Task: estimate the ML-r2SCAN+rVV10 result for 1L-SnS2 supported on MoSi2(110).
Answer: unrelaxed interfacial cleavage energy 2.64 J m-2

Q: What does ML-r2SCAN+rVV10 give for 1L-h-BN supported on NiTe2?
A: The unrelaxed interfacial cleavage energy is 0.25 J m-2.

Task: estimate the ML-r2SCAN+rVV10 result for 1L-Bi2Te3 supported on Hf(0001).
Answer: unrelaxed interfacial cleavage energy 3.29 J m-2

Q: What does ML-r2SCAN+rVV10 give for 1L-MoSe2 supported on CoSi2(110)?
A: The unrelaxed interfacial cleavage energy is 0.66 J m-2.

Q: What does ML-r2SCAN+rVV10 give for 1L-PtS2 supported on ZrN(100)?
A: The unrelaxed interfacial cleavage energy is 2.12 J m-2.

Task: estimate the ML-r2SCAN+rVV10 result for monolayer WS2 on Zr(10-10).
Answer: unrelaxed interfacial cleavage energy 2.11 J m-2

Q: What does ML-r2SCAN+rVV10 give for 1L-h-BN supported on PtTe2?
A: The unrelaxed interfacial cleavage energy is 0.25 J m-2.

Q: What does ML-r2SCAN+rVV10 give for 1L-MoSSe (Se side down) supported on Ti(0001)?
A: The unrelaxed interfacial cleavage energy is 1.98 J m-2.